Surrogate-model predictions

ML-HSE06 predicts that Al occupying one B site paired with one H atom in an interstitial position at nearest-neighbour distance in c-BAs has an association energy for Al_B(0) + H_i(0) → Al_B–H_i(0) of 0.12 eV.

ML-predicted HSE06 predicts that an Al atom occupying a Ge site paired with Se substituting for Ge in diamond-cubic Ge in Fd-3m has a binding energy (positive if they attract) (Al_Ge(-1) + Se_Ge(+2) → Al_Ge–Se_Ge(+1)) of 1 eV.

ML-HSE06 predicts that Ag on Zn's site next to Ti on Zn's site in crystalline InGaZnO4, with Ga and Zn ordered in rows has an energy lowering upon pairing, Ag_Zn(-1) + Ti_Zn(+2) → Ag_Zn–Ti_Zn(+1) of 0.81 eV.

ML-HSE06 gives a complex of cadmium substituting for indium and a Ge_In substitution in bixbyite In2O3 a binding energy (positive if they attract) (Cd_In(-1) + Ge_In(+1) → Cd_In–Ge_In(0)) of 0.51 eV.

surrogate HSE06 predicts that a complex of substitutional aluminum on the zirconium sublattice and a magnesium atom occupying a zirconium site in HfZrO4 in Pc (an ordered alloy) has a binding energy at E_F = mid-gap of -0.08 eV.

estimated HSE06 predicts that the nearest-neighbour pair of one La atom in place of a host Cu atom and La on the Cu sublattice in cuprite Cu2O has a pair binding energy (La_Cu(0) + La_Cu(+1) → La_Cu–La_Cu(+1)) of 0.48 eV.

ML-HSE06 gives a complex of F at an O site and a Mg_Ge substitution in rutile GeO2 a defect-pair binding energy for F_O(+1) + Mg_Ge(-1) → F_O–Mg_Ge(0) of 1.17 eV.

estimated HSE06 predicts that the S_N-Y_Ga pair in wurtzite GaN has a binding energy (positive if they attract) (Fermi level at mid-gap) of -0.15 eV.

surrogate HSE06 gives the Al_Si-Sc_Si complex in alpha-quartz SiO2 in P3221 a charge-neutral pair binding energy of 0.74 eV.

ML-estimated HSE06 gives Te on O's site next to Zn on Zr's site in monoclinic ZrO2 in P21/c a reaction energy gain for Te_O(+2) + Zn_Zr(-2) → Te_O–Zn_Zr(0) of 2.58 eV.

surrogate HSE06 gives Li on Ga's site next to interstitial As in zinc-blende GaAs a binding energy for Li_Ga(-2) + As_i(+1) → Li_Ga–As_i(-1) of 1.38 eV.

estimated HSE06 gives the Ge_Al substitutional defect directly beside Nb on the Al sublattice in wurtzite AlN a binding energy of the complex formed via Ge_Al(+1) + Nb_Al(0) → Ge_Al–Nb_Al(+1) of 0.13 eV.

surrogate HSE06 predicts that a Na_Hf substitution next to Y in place of one Hf atom in ferroelectric orthorhombic HfO2 has a neutral complex dissociation energy of 0.77 eV.

ML-HSE06 gives C on O's site next to Mg on Zn's site in wurtzite ZnO a stabilization energy of the pair in C_O(+2) + Mg_Zn(0) → C_O–Mg_Zn(+2) of -0.09 eV.

ML-estimated HSE06 gives a nearest-neighbor pair of Y substituting for Ca and P replacing a Ca atom in CaF2 in Fm-3m a binding energy of the pair in charge state -4 of 1.12 eV.

ML-HSE06 gives an extra Be atom between lattice sites as a nearest neighbour of the V_O defect in anatase TiO2 a complex binding energy for total charge +4 of -0.34 eV.

ML-predicted HSE06 gives In substituting for Ga next to Li replacing a Ga atom in β-Ga2O3 a binding energy (Fermi level at mid-gap) of 0.04 eV.

surrogate HSE06 predicts that substitutional Ge on the Si site next to the Na-on-Si substitution in silicon has a binding energy (attraction positive) for Ge_Si(0) + Na_Si(+1) → Ge_Si–Na_Si(+1) of 0.28 eV.

ML-estimated HSE06 gives a vanadium interstitial adjacent to Sn-site Mn in alpha-SnO in P4/nmm, tetragonal an association energy for (Mn_Sn–vanadium_i)^2+ from Mn_Sn^0 + vanadium_i^2+ (energy released on pairing) of 1.16 eV.

ML-predicted HSE06 gives the complex formed by potassium at an interstitial site and vanadium at an interstitial site in gallium antimonide (GaSb) a binding energy (positive if they attract) (Fermi level at the conduction band's bottom) of 0.24 eV.

ML-predicted HSE06 predicts that substitutional Ge on the Sr sublattice next to N substituting for O in tetragonal SrTiO3 in I4/mcm has a binding energy of the +7 complex of 0.76 eV.

surrogate HSE06 predicts that the C_i defect and Pt substituting for Si on neighbouring sites in zinc-blende SiGe in F-43m (an ordered alloy) has a binding energy for E_F pinned at mid-gap of 1.11 eV.

ML-HSE06 predicts that the first-neighbour pair formed by a single N interstitial and C occupying one Zn site in zinc-blende ZnS in F-43m has a binding energy (positive if they attract) (Fermi level at the conduction band's bottom) of 0.65 eV.

estimated HSE06 gives the Y monovacancy adjacent to the Ta_Y substitutional defect in bixbyite Y2O3 an energy gain upon Ta_Y(+2) + v_Y(+1) → Ta_Y–v_Y(+3) of 0.1 eV.